Surrogate-model predictions

{"formula": "CuInO₂(01-12)/NaYS₂(0001) junction", "xc": "surrogate r2SCAN+rVV10", "work of separation [J/m²]": 0.5}
{"formula": "Pnma PdSi(011) on Cmcm TiSi2(010)", "xc": "surrogate r2SCAN+rVV10", "work of separation [J/m²]": 2.89}
{"formula": "Zn(0001) on top of Nb₂C(01−11)", "xc": "surrogate r2SCAN+rVV10", "remark": "this method has passed no lab check, and failed one on pairs that react", "work of separation [J/m²]": 2.62}
{"formula": "P-6m2 WC(11-20) on Fm-3m ScB12(110)", "xc": "surrogate r2SCAN+rVV10", "work of separation [J/m²]": 4.56}
{"formula": "C2/m Nb6C5(110) on Pmn21 WTe2(001)", "xc": "surrogate r2SCAN+rVV10", "work of separation [J/m²]": 1.3}
{"formula": "TeO₂(101)/Rb₂P₃(001) junction", "xc": "surrogate r2SCAN+rVV10", "work of separation [J/m²]": 0.59}
{"formula": "NbTe₄(111)/La₄Ti₃O₁₂(0001) junction", "xc": "surrogate r2SCAN+rVV10", "remark": "this method failed a lab check: work of separation", "work of separation [J/m²]": 0.41}
{"formula": "MgSiAs₂(110)/Sr₂Sn(001) junction", "xc": "surrogate r2SCAN+rVV10", "work of separation [J/m²]": 1.06}
{"formula": "Ni(111)/TaSi₂(0001) junction", "xc": "surrogate r2SCAN+rVV10", "work of separation [J/m²]": 4.65}
{"formula": "TaB(010)/KTaO₃(110) junction", "xc": "surrogate r2SCAN+rVV10", "remark": "this method failed a lab check: work of separation", "work of separation [J/m²]": 2.47}
{"formula": "PdTe(0001)/CuBSe₂(110) junction", "xc": "surrogate r2SCAN+rVV10", "remark": "this method failed a lab check: work of separation", "work of separation [J/m²]": 0.93}
{"formula": "LaPb₃(110)/Sr₃SiO(001) junction", "xc": "surrogate r2SCAN+rVV10", "remark": "this method failed a lab check: work of separation", "work of separation [J/m²]": 1.35}
{"formula": "YAlO₃(100)/SrSb₂O₆(10-11) junction", "xc": "surrogate r2SCAN+rVV10", "work of separation [J/m²]": 1.55}
{"formula": "Ga₄GeO₈(001)/cubic CdS(110) junction", "xc": "surrogate r2SCAN+rVV10", "work of separation [J/m²]": 0.49}
{"formula": "CuAl₂(110)/Nb₂AlC(0001) junction", "xc": "surrogate r2SCAN+rVV10", "work of separation [J/m²]": 4.03}
{"formula": "Fd-3m SrPd2(110) on Fm-3m ScSe(100)", "xc": "surrogate r2SCAN+rVV10", "work of separation [J/m²]": 1.73}